Mn2Co4GeP (I41/amd)
functional: ML-DFT (r2SCAN)
bulk modulus B: 218 GPa

Ti4CuNi2PdRu2 (R3m)
functional: ML-DFT (r2SCAN)
bulk modulus B: 193 GPa

Mg5Zn4O9 (P-3m1)
functional: ML-DFT (r2SCAN)
bulk modulus B: 176 GPa

Na2BeBr4 (Cmmm)
functional: ML-r²SCAN+U
bulk modulus B: 16 GPa

MgPa2Co (Amm2)
functional: ML-DFT (r2SCAN)
bulk modulus B: 84 GPa

Nb3MoN2 (P4mm)
functional: ML-DFT (r2SCAN)
bulk modulus B: 280 GPa

Hf2ZrPb (Cmcm)
functional: ML-DFT (r2SCAN)
bulk modulus B: 105 GPa

K8Ni3O12 (P3112)
functional: ML-r²SCAN+U
bulk modulus B: 34 GPa